Machine-learning estimates, not calculations

ML-estimated r2SCAN+rVV10 run on L21 Co2FeAl (111) grown on cubic BAs (111)A (remark: this method failed a lab check: work of separation) finished: work per unit area to separate the interface into two free surfaces = 3.9 J m-2
ML-estimated r2SCAN+rVV10 run on chalcopyrite MgGeAs2 (001) grown on cubic BaSnO3 (100) finished: work per unit area to separate the interface into two free surfaces = 1.67 J m-2
ML-estimated r2SCAN+rVV10 run on P4/nmm LaSF(101) on R-3m NaErS2(10-14) finished: work per unit area to separate the interface into two free surfaces = 1.06 J m-2
ML-estimated r2SCAN+rVV10 run on R-3m Bi(0001) on R-3m MoB2(10-14) finished: work per unit area to separate the interface into two free surfaces = 1.06 J m-2
ML-estimated r2SCAN+rVV10 run on hexagonal ScB2 (11-20) grown on orthorhombic Ta3N5 (110) (remark: this method failed a lab check: work of separation) finished: work per unit area to separate the interface into two free surfaces = 3.76 J m-2
ML-estimated r2SCAN+rVV10 run on cubic CdF2 (111) grown on orthorhombic AgCuS (001) finished: work per unit area to separate the interface into two free surfaces = 0.84 J m-2
ML-estimated r2SCAN+rVV10 run on cubic Pd13Te3 (100) grown on cubic RuAl (100) finished: work per unit area to separate the interface into two free surfaces = 3.87 J m-2
ML-estimated r2SCAN+rVV10 run on CsCl-type PrHg (110) grown on trigonal TiTe2 (0001) finished: work per unit area to separate the interface into two free surfaces = 1.29 J m-2